Q: What does ML-r2SCAN meta-GGA give for Ti2TaC2Sb2(0001) surface (R-3m, no. 166)?
A: The electron work function is 4.6 eV.